According to ML-hybrid DFT (HSE06), AgCaCl₃ [R3c, No. 161] has a predicted E_g of 4.55 eV. At the ML-DFT (r2SCAN) level, BaNa₂GeTe₄ [I-42m, No. 121] shows an enthalpy of formation of -1.01 eV atom⁻¹. According to ML-DFT (r2SCAN), the (010) surface of Al3InGa6Cu36Ag2 [Cc] has a WF of 4.62 eV. According to ML-DFT (r2SCAN), ZnPt₉Mg₂ [P4/mmm, No. 123] has a plasma frequency ω_p of 5.44 eV. According to ML-RPBE, the CuMn₂Ti₄Hf₂Si₃ (131) surface [C2/c, No. 15] has a RPBE adsorption energy of C of 0.81 eV. According to ML-r²SCAN+rVV10, amorphous Sc₀.₄₉Mg₀.₃₉Al₀.₁₂O₁.₀₁N₀.₁₉ (remark: a learned potential made the glass) has a Young modulus of 135 GPa. At the ML-r²SCAN+rVV10 level, TlSbSe₃ [P2/c, No. 13] (temperature: 300) shows a Tr(κ_L)/3 of the isotopically pure material at room temperature (BTE, r2SCAN functional) of 0.48 W m⁻¹ K⁻¹. At the ML-DFT (r2SCAN) level, Ga₂CuPd₃Mg₃ [P-62m, No. 189] shows a plasma frequency ω_p of 5.82 eV. According to ML-DFT (r2SCAN), amorphous N₆₉Bi₃₁ (remark: a learned potential made the glass; the modulus is about 15% above a fully relaxed glass's) has a Young modulus of 37.2 GPa. According to ML-DFT (r2SCAN), GaPd₂La₂ [C2/c, No. 15] has a bulk modulus K of 78 GPa. At the ML model of a dielectric-dependent hybrid + SOC level, the BiGaO₃/KNb₀.₇₅Sb₀.₂₅O₃ heterojunction (substrate: KTaO₃(001)) (remark: this method failed a lab check) shows a valence band discontinuity ΔE_v (positive if higher in the first layer) of 0.94 eV. At the ML-DFT-PBEsol level, Ti13Ni4Pd15N6 [Pm-3m] shows a predicted E_g of 0.00 eV. According to ML-r²SCAN with HSE06 band edges, V₃Sb on InP(110) (remark: this method failed a lab check) has an n-SBH of 0.37 eV. According to ML-hybrid DFT (HSE06), Cu3ZnBeO5 [Cm] has a predicted E_g of 2.69 eV. At the ML-r²SCAN+rVV10 level, 1L-phosphorene contacted by TaN(100) shows a work of adhesion W_adh for rigid separation of 2.99 J m⁻². According to ML-DFT (r2SCAN), the Sn₂VZr₂ (10-13) surface [P-3m1, No. 164] has a WF of 4.12 eV. At the ML-r²SCAN with HSE06 band edges level, Ni₃Ga on Si(110), with segregated H (remark: this method failed a lab check) shows an n-SBH of 0.54 eV. According to ML-DFT (r2SCAN), Au₅NiLu₃ [P-62m, No. 189] has an electron-phonon resistivity at 300 K of 24.3 μΩ·cm. At the ML-DFT (r2SCAN) level, magnesium scandium sulfide (MgSc₂S₄) [Pbam, No. 55] shows an effective mass of electrons of 0.70 mₑ. According to ML-DFT (r2SCAN), the a-Al₂O₃/Rh₃Mo interface, interfacial oxygen 7 nm⁻² (remark: a learned potential made the glass) has a work of adhesion W_ad for rigid separation of 1.88 J m⁻². At the ML-DFT (r2SCAN) level, Rh at infinite dilution in beta-tungsten shows a solution energy relative to the elemental solute of -0.01 eV. According to ML-DFT (r2SCAN), Ag4ZnIn [C2/m] has a bulk modulus K of 93 GPa. According to ML-DFT-PBEsol, RhMnSr₂O₆ [P-62m, No. 189] has an electron-phonon resistivity at 300 K of 113 μΩ·cm. According to ML-hybrid DFT (HSE06), the Nb₂P₄O₁₅ (001) surface [P2₁, No. 4] (from the bulk band edges) has an ionization potential of 10.20 eV. At the ML-DFT (r2SCAN) level, SnV₄S₈ [F-43m, No. 216] shows a bulk modulus K of 64 GPa. At the ML-hybrid DFT (HSE06) level, Ni2Ti3O8 [C2221] shows a predicted E_g of 3.69 eV. At the ML-RPBE level, the (010) surface of BaPdO3 [Amm2] shows a RPBE adsorption energy of O of 2.65 eV. According to ML-HSE06 + SOC, the AlAs₀.₁₂₅P₀.₄₃₇₅N₀.₄₃₇₅/MgS heterojunction (substrate: Hg₀.₆₂₅Cd₀.₃₇₅S(001)) (remark: this method failed a lab check) has a valence band discontinuity ΔE_v (positive if higher in the first layer) of 1.80 eV. According to an ML model of a learned potential, amorphous SiO₂-TiO₂-Ta₂O₅ (molar ratio 66.7:27.5:5.8) has a mass per unit volume of 3.05 g cm⁻³. At the ML-DFT (r2SCAN) level, Mg₂BaO₃ [Cmc2₁, No. 36] (remark: without LO-TO splitting) shows a maximum zone-center phonon frequency (no LO-TO splitting) of 620 cm-1. At the ML-DFT (r2SCAN) level, Y₆RaSi₃B₆O₂₄F₂ [P3m1, No. 156] shows a static dielectric constant κ of 10.0. According to ML-DFT (r2SCAN), BaSiS₃ [P2₁/c, No. 14] has an effective mass of electrons of 1.38 mₑ.